compound	space group	theory	result
Ca₃OsSr	Pmn2₁	ML-r2SCAN+rVV10	imaginary part of the interband dielectric function at 1.25 eV 18.9
B₂Ge₃Mn₆Ni₅Sn₄	Pm-3m	ML-DFT (r2SCAN)	optical absorption per unit volume of a small spherical particle in water between 700 and 1350 nm 5.50 μm²/μm³
Pr2Zn2Fe15	R-3m	ML-DFT (r2SCAN)	transverse contraction ratio 0.315
CaMgTi2Ir4	R-3m	ML-DFT (r2SCAN)	estimated fundamental gap including spin–orbit effects 0.00 eV